A fitted model's guesses (not calculations):

BaNbO$_{6}$Sb [P$\bar{3}$1c, trigonal], W atom occupying a Nb lattice site by ML-HSE06 hybrid DFT (remark: further charges may be stable) -> donor level (+/0) above E$_{v}$ 3.3 eV
LiO$_{2}$Ta [R3m, rhombohedral], O vacancy by ML-HSE06 hybrid DFT (remark: further charges may be stable) -> donor level (+/0) above E$_{v}$ 0.4 eV